Properties predicted by machine learning

When InSc3Hf2N3O9 (space group #14) is calculated with ML-DFT-r2SCAN, the static dielectric constant ε0 is 18.4.